Properties predicted by machine learning for real and hypothetical materials (not first-principles results)

crystal; theory; remark; result
glassy Ga13Ge11Se65S11; ML-HSE06; a learned potential made the glass; predicted electronic band gap ignoring tail states 2.1 eV
amorphous Si62Al21La17 oxide; ML-r2SCAN; a learned potential made the glass; predicted band gap Eg including band-tail states 4.4 eV
glassy Si0.63Mg0.24La0.13O1.191N0.336; ML-r2SCAN; a learned potential made the glass; predicted band gap Eg including band-tail states 3.5 eV
glassy (Al2O3)0.484(SiO2)0.387(Sc2O3)0.129; ML-HSE06; a learned potential made the glass; predicted band gap Eg including band-tail states 5.5 eV
amorphous Al53Sb34Y13 oxide; ML-HSE06; a learned potential made the glass; predicted band gap Eg including band-tail states 4.3 eV
glassy Ga3Ge31Si8Te27S31; ML-HSE06; a learned potential made the glass; predicted electronic band gap ignoring tail states 1.8 eV
amorphous Ge22Si20S39Te19; ML-r2SCAN+D3; a learned potential made the glass; predicted electronic band gap ignoring tail states 1.7 eV
glassy Al0.49Te0.3Ta0.21O0.989N0.581; ML-r2SCAN; a learned potential made the glass; predicted band gap Eg including band-tail states 2.3 eV
glassy Ga11Ge7Te58S24; ML-r2SCAN+D3; a learned potential made the glass; predicted electronic band gap ignoring tail states 1.1 eV
glassy (SiO2)0.529(MgO)0.413(La2O3)0.058; ML-r2SCAN; a learned potential made the glass; predicted band gap Eg including band-tail states 4.3 eV
glassy As41S59; ML-r2SCAN+D3; a learned potential made the glass; predicted electronic band gap ignoring tail states 2.1 eV
amorphous Mg34Al27Si27La12 oxide; ML-r2SCAN; a learned potential made the glass; predicted band gap Eg including band-tail states 4.2 eV
amorphous As18Sb4Te78; ML-HSE06; a learned potential made the glass; predicted electronic band gap ignoring tail states 1.2 eV
amorphous As28Ga10Te62; ML-HSE06; a learned potential made the glass; predicted electronic band gap ignoring tail states 1.3 eV
glassy (SiO2)0.78(MgO)0.18(TiO2)0.04; ML-r2SCAN; a learned potential made the glass; predicted band gap Eg including band-tail states 3.4 eV
amorphous Ga57Al43 oxynitride with 8% N; ML-HSE06; a learned potential made the glass; predicted band gap Eg including band-tail states 4.0 eV
glassy Si0.81Y0.19O1.531N0.249; ML-HSE06; a learned potential made the glass; predicted band gap Eg including band-tail states 4.9 eV
glassy (Al2O3)0.436(SiO2)0.496(Y2O3)0.068; ML-HSE06; a learned potential made the glass; predicted band gap Eg including band-tail states 5.6 eV
glassy Si23Te63S14; ML-r2SCAN+D3; a learned potential made the glass; predicted electronic band gap ignoring tail states 1.3 eV
glassy (SiO2)0.802(SrO)0.183(Ta2O5)0.015; ML-r2SCAN; a learned potential made the glass; predicted band gap Eg including band-tail states 4.3 eV
glassy (TeO2)0.788(Y2O3)0.152(Al2O3)0.061; ML-HSE06; a learned potential made the glass; predicted band gap Eg including band-tail states 3.7 eV
amorphous As85Al15 oxide; ML-HSE06; a learned potential made the glass; predicted band gap Eg including band-tail states 4.5 eV
glassy As38Sb3Te21Se38; ML-HSE06; a learned potential made the glass; predicted electronic band gap ignoring tail states 1.8 eV
glassy (SiO2)0.571(La2O3)0.214(Ta2O5)0.129(Al2O3)0.086; ML-r2SCAN; a learned potential made the glass; predicted band gap Eg including band-tail states 4.2 eV